Estimates for ideal, clean interfaces

crystal & theory & remark & W$_{sep}$ [J/m2] \\
\hline
PdGe(111) [Pnma] on Ti$_{5}$Se$_{4}$(110) [I4/m] & ML-predicted r2SCAN+rVV10 & - & 1.5 \\
ScAl$_{3}$(100) [Pm$\bar{3}$m] on CaTe(100) [Fm$\bar{3}$m] & ML-predicted r2SCAN+rVV10 & this method failed a lab check: work of separation & 0.52 \\
WC(11$\bar{2}$0) [P$\bar{6}$m2] on LaGaO$_{3}$(001) [Pnma] & ML-predicted r2SCAN+rVV10 & this method failed a lab check: work of separation & 2.01 \\
I-42d AgGaS2(101) on P4/nmm LaOBr(001) & ML-predicted r2SCAN+rVV10 & - & 0.23 \\